# Learned estimates of DFT results for known or invented materials

Calculations on scheelite-type lithium ytterbium fluoride (temperature: 300 K) with ML-r²SCAN yield a heat-capacity-weighted anharmonic phonon linewidth as a percentage of frequency of 2.7.
Calculations on BaCu2(PO4)2 (space group P-1) (at 300 K) with ML-r²SCAN yield a heat-capacity-weighted anharmonic phonon linewidth as a percentage of frequency of 2.5.
Calculations on SnSi31O64 (space group C2) (at 300 K) with ML-r²SCAN yield a heat-capacity-weighted anharmonic phonon linewidth as a percentage of frequency of 3.3.
Calculations on TiSiMoO6 (space group P-31c, #163) (temperature: 300 K) with ML-r²SCAN+U yield a heat-capacity-weighted anharmonic phonon linewidth as a percentage of frequency of 1.9.
Calculations on K2Re3Se6 (space group C2/c, #15) (temperature: 300 K) with ML-r²SCAN yield a heat-capacity-weighted anharmonic phonon linewidth as a percentage of frequency of 1.6.
Calculations on GdNO4 (space group I41/amd, #141) (temperature: 300 K) with ML-r²SCAN yield a heat-capacity-weighted anharmonic phonon linewidth as a percentage of frequency of 2.3.
Calculations on MgCuF4 (space group I4/mcm, #140) (temperature: 300 K) with ML-r²SCAN yield a heat-capacity-weighted anharmonic phonon linewidth as a percentage of frequency of 3.0.
With ML-r²SCAN, we obtain for CaMg2S3 (space group Immm, #71) (temperature: 300 K) a heat-capacity-weighted anharmonic phonon linewidth as a percentage of frequency of 3.3.